Surrogate-model predictions

aluminum oxide [C2/m], diffusion of interstitial cobalt, θ-phase, doubly positive by estimated r²SCAN => migration barrier 0.47 eV
zinc telluride [F-43m], diffusion of interstitial platinum, zinc-blende, singly positive by estimated HSE06 => migration barrier 0.41 eV
CaF2 [Fm-3m], Si migration by the interstitial mechanism, fluorite-type, charge +2 by estimated r²SCAN => migration barrier 1.43 eV